Al2 Hg1 Te4 (Pmn2_1, No. 31), substitutional Ni impurity at the Al site (Ni_Al), under the most favorable growth conditions for the defect by ML-r²SCAN+rVV10 with HSE06 band edges (remark: further charges may be stable) → defect formation energy of the -1 charge state for EF at the valence band edge 1.7 eV
Ca2 Cl2 Cu1 H4 O4 (P4mm, No. 99) by ML-r²SCAN+rVV10 and HSE06 → max. longitudinal piezo coefficient d 4 pC/N
Hf8 Ni35 P7 Pd5 Si1 (C2/m, No. 12) by ML-DFT-r2SCAN → ε′(633 nm) -3
H10 Na1 Re3 (C2/m, No. 12) by ML-r²SCAN+rVV10 → E_form (SOC) 0.0 eV per atom
Fe–Co–Zr–P amorphous alloy (40 at.% Fe, 28 at.% Co, 6 at.% Zr and 26 at.% P) by ML-DFT-r2SCAN (remark: a learned potential made the glass) → average bond length 2.56 Å
Bi1 Ca4 Pt4 S11 (P-1, No. 2) by ML-r²SCAN shifted to the HSE06 gap → direct absorption edge (α = 1 μm⁻¹) 1.2 eV
Cu1 La1 Sb1 (P2_13, No. 198) by ML-DFT-r2SCAN → vibrational Helmholtz energy A_vib at 100 K 13 meV per atom
Pt3 Zn13 (Imm2, No. 44) by ML-DFT-r2SCAN → E_coh 2.5 eV per atom